Surrogate-model predictions

wurtzite GaN, Cr_i-N_i complex
functional: surrogate HSE06
binding energy for Cr_i(+1) + N_i(-1) → Cr_i–N_i(0): 2.02 eV

θ-Al2O3, iron atom occupying an aluminum site next to an extra, interstitial chlorine atom
functional: ML-predicted HSE06
remark: shallow levels aren't counted
distance of the 0/-1 level below the conduction band: 2.69 eV

4H-SiC, As_Si–V_Si pair in charge state +3
functional: estimated r2SCAN
migration barrier: 6.27 eV

diamond cubic Si, nearest-neighbor pair of Cr substituting for Si and a B atom occupying a Si site
functional: ML-HSE06
remark: shallow levels aren't counted
transition level above valence band (+1/0): 0.48 eV

rutile GeO2, complex of substitutional calcium on the germanium sublattice and phosphorus replacing an oxygen atom
functional: ML-HSE06
fixed-charge binding energy for Ca_Ge(-2) + P_O(0) → Ca_Ge–P_O(-2): -0.02 eV

2H-MoS2, Ta on Mo's site next to interstitial Mn
functional: ML-HSE06
stabilization energy of the pair in Ta_Mo(-1) + Mn_i(+1) → Ta_Mo–Mn_i(0): 0.62 eV

β-Ga2O3, Nb_Ga substitution paired with a Zr_Ga substitution
functional: ML-estimated HSE06
remark: shallow levels aren't counted
+2/+1 thermodynamic level (from VBM): 3.17 eV

In2O3 (Ia-3), P substituting In and migrating via a In vacancy in the -1 charge state, bixbyite
functional: ML-estimated r2SCAN
migration energy: 2.76 eV

zinc-blende GaP, N on P's site next to Se on P's site
functional: ML-estimated HSE06
pair binding energy (N_P(0) + Se_P(+1) → N_P–Se_P(+1)): 0.04 eV

SnO2 (P42/mnm), diffusing Fe interstitials in the +4 charge state, rutile
functional: estimated r2SCAN
kinetic barrier to long-range diffusion: 1.27 eV

ZrO2, vacancy-assisted Si on Zr sites (with V_Zr) with charge -4, tetragonal
functional: ML-estimated r2SCAN
migration barrier: 3.2 eV

zinc-blende ZnS, vacancy of Zn next to interstitial O
functional: estimated HSE06
remark: shallow levels aren't counted
ε(+1/0) above the valence band maximum: 0.43 eV

monoclinic HfO2, complex of Ca at a Hf site and substitutional Ca on the Hf sublattice
functional: surrogate HSE06
complex binding energy, Ca_Hf(0) + Ca_Hf(0) → Ca_Hf–Ca_Hf(0): 0.58 eV

α-quartz SiO2 (P3221), Zn on Si's site next to Zn on Si's site
functional: ML-estimated HSE06
Fermi-level-dependent binding energy at the valence band's top: 1.34 eV

wurtzite AlN (P63mc), N interstitial adjacent to a single K interstitial
functional: ML-estimated HSE06
remark: shallow levels aren't counted
ε(+2/+1) − E_V: 1.29 eV

BeO (P63mc), interstitial Ge diffusion, wurtzite, charge 0
functional: ML-predicted r2SCAN
rate-limiting migration barrier: 1 eV

zinc-blende ZnSe, La at a site normally held by Zn and the Cu_Zn substitutional defect on neighbouring sites
functional: ML-estimated HSE06
remark: shallow levels aren't counted
ε(+1/0) referenced to the valence band edge: 0.26 eV

A-type La2O3, K at an interstitial site immediately neighbouring one F atom in place of a host O atom
functional: ML-estimated HSE06
complex binding energy for total charge +2: -0.08 eV

fluorite CaF2, complex of a C atom occupying a F site and Cl substituting for F
functional: ML-predicted HSE06
binding energy of the complex formed via C_F(+1) + Cl_F(0) → C_F–Cl_F(+1): 1.71 eV

orthorhombic Si2N2O, interstitial Be as a nearest neighbour of P substituting for O
functional: estimated HSE06
neutral-state association energy: 2.47 eV

crystalline InGaZnO4, with Ga and Zn ordered in rows, Al_Zn substitution paired with substitutional Sc on the Ga sublattice
functional: ML-predicted HSE06
complex binding energy with E_F at the valence band's top: 0.05 eV

rutile TiO2 (P42/mnm), complex of an extra Na atom between lattice sites and Br on the O sublattice at nearest-neighbour separation
functional: ML-HSE06
energy gain upon Br_O(+3) + Na_i(+1) → Br_O–Na_i(+4): -0.04 eV

HfZrO4 (Pc), Re on Zr's site next to interstitial H, an ordered alloy
functional: ML-HSE06
remark: shallow levels aren't counted
-3/-4 level relative to the VBM: 5.27 eV

diamond, iron atom at an interstitial site beside substitutional chromium on the carbon sublattice
functional: ML-HSE06
binding energy (positive if they attract) (Fermi level at mid-gap): 1.49 eV